CdGeN2 (space group I-42d), As on Ge's site by ML-HSE06 (remark: further charges may be stable) → donor level (0/+1) above E_v 2.04 eV
amorphous (La2O3)0.352(Bi2O3)0.343(Y2O3)0.21(ZrO2)0.095 by ML-r2SCAN+rVV10 (remark: a learned potential made the glass) → energy of formation -2.86 eV/atom
La3Ca2N6 (space group I4/mmm) by ML-r2SCAN (remark: without LO-TO splitting) → ω_max(Γ) 1490 1/cm
CuMnCl4 (space group P2/m) by ML-r2SCAN+U+rVV10 → predicted E_gap 0.18 eV
amorphous (SiO2)0.789(B2O3)0.081(ZrO2)0.13 by ML-r2SCAN+rVV10 (remark: a learned potential made the glass) → energy of formation -2.97 eV/atom
amorphous Hf0.61Si0.27Sr0.12O0.77N0.74 by ML-r2SCAN+rVV10 (remark: a learned potential made the glass) → energy of formation -2.48 eV/atom
SnAl2O4(100) surface (space group Fd-3m) by an ML model of the study of adsorption in HSE06+D4 (starting from r2SCAN's structures) → E_ads(H) from HSE06+D4 -0.15 eV
In0.3125Ga0.6875As0.6875Sb0.3125/Al0.5625Ga0.4375As0.25Sb0.75 on In0.625Al0.375As(001) by ML-HSE06 + spin-orbit coupling (remark: this method failed a lab check) → band offset CBM(Al0.5625Ga0.4375As0.25Sb0.75) − CBM(In0.3125Ga0.6875As0.6875Sb0.3125) 0.88 eV
LaTe on top of InAs(100) by ML-r2SCAN → interfacial energy per unit area (γ_int) -0.08 J m⁻²
GaSe(0001) [P6_3/mmc]/rhombohedral B6P(10-11) stack by ML-r2SCAN+rVV10 with HSE06 band edges → band offset VBM(GaSe) − VBM(B6P) 1.50 eV
K(SeO3)(OH) (space group P-1), (010) surface by ML-r2SCAN → VBM depth below vacuum 7.40 eV
Si17C18 (space group Cm), Si diffusing interstitially, path: the easiest by ML-r2SCAN on a learned potential's paths → E_mig 0.94 eV
Ti5Sn3 on AlGaN2(0001) by ML-r2SCAN → interfacial energy per unit area (γ_int) -0.07 J m⁻²
Fe3Cu2Sb2Se4O17 (space group P-1) by ML-r2SCAN and HSE06 → electronic part of the relative permittivity (ε_el) 3.98
Y4La (space group I4/m) by ML-r2SCAN → predicted E_gap 0.00 eV
Sr4AlAg (space group P4/mmm) by ML-r2SCAN → bulk modulus 20.5 GPa
LaPd2Si2 (space group C2/c) by ML-r2SCAN → predicted E_gap 0.00 eV
SrTiTeO6 (space group P312) by ML-HSE06 → predicted E_gap 4.27 eV
CsRbNa2I4 (space group P2/m) by ML-r2SCAN+rVV10 → ΔH_f -1.58 eV/atom
Pt3TlP (space group P4mm) by ML-r2SCAN+rVV10 → ΔH_f -0.38 eV/atom
InNi8SbAs (space group Pbcm) by ML-r2SCAN → ΔH_f -0.12 eV/atom
TmSc2InS6(11-20) surface (space group P6_3mc), from the bulk band edges by ML-HSE06 (remark: 4f levels left out) → VBM depth below vacuum 6.58 eV
HfTaOs2 (space group Fm-3m) by ML-r2SCAN → resistivity ρ at 300 K 26.8 μΩ-cm
SrRh2Se4 (space group R-3m), temperature: 300 by ML-r2SCAN → isotopically pure average lattice thermal conductivity at 300 K (r2SCAN, BTE) 4.6 W/(m K)